Output of a DFT surrogate

With ML-r²SCAN+U, we obtain for Y2Co(SeO4)2(TeO3)2 in P-1 (at 300 K) a κL at 100 nm grain size of 1.34 W/(m·K).

With ML-r2SCAN, we obtain for Fr3YAs2 in P-3m1 (at 300 K) a κL at 100 nm grain size of 0.53 W/(m·K).

Calculations on LiThAgAs2 in P3m1 (at 300 K) with ML-r2SCAN yield a κL at 100 nm grain size of 1.85 W/(m·K).

Calculations on Nb3Se5Br7 in P21/m (at 300 K) with ML-r²SCAN+rVV10 yield a κL at 100 nm grain size of 1.07 W/(m·K).

Calculations on TlCuZn14S16 in I-42m (at 300 K) with ML-r2SCAN yield a κL at 100 nm grain size of 3.70 W/(m·K).

Calculations on K3Sr3AlP4 in P63mc (at 300 K) with ML-r2SCAN yield a κL at 100 nm grain size of 1.06 W/(m·K).

Calculations on Ca3WO6 in P21/c (at 300 K) with ML-r2SCAN yield a κL at 100 nm grain size of 1.99 W/(m·K).

With ML-r2SCAN, we obtain for ZnBeS2 in Pna21 (at 300 K) a κL at 100 nm grain size of 6.3 W/(m·K).

Calculations on Y2ZrO5 in Pnma (at 300 K) with ML-r2SCAN yield a κL at 100 nm grain size of 4.11 W/(m·K).

Calculations on Ca3Cu3B7Te3O21 in R-3c (at 300 K) with ML-r2SCAN yield a κL at 100 nm grain size of 1.43 W/(m·K).

Calculations on CrMoCl6 in R-3 (at 300 K) with ML-r²SCAN+U yield a κL at 100 nm grain size of 2.85 W/(m·K).

Calculations on SrCd(SO4)2 in P-1 (at 300 K) with ML-r2SCAN yield a κL at 100 nm grain size of 1.03 W/(m·K).

With ML-r2SCAN, we obtain for Li2MgSiSe3S in Cm (at 300 K) a κL at 100 nm grain size of 3.12 W/(m·K).

Calculations on Cs6K2Rb4Zn3As6 in R-3m (at 300 K) with ML-r²SCAN+rVV10 yield a κL at 100 nm grain size of 0.379 W/(m·K).

With ML-r²SCAN+rVV10, we obtain for CsK2SiAg3Ge2As6 in Amm2 (at 300 K) a κL at 100 nm grain size of 0.48 W/(m·K).

With ML-r2SCAN, we obtain for Sm2O3 in P-3m1 (at 300 K) a κL at 100 nm grain size of 4.26 W/(m·K).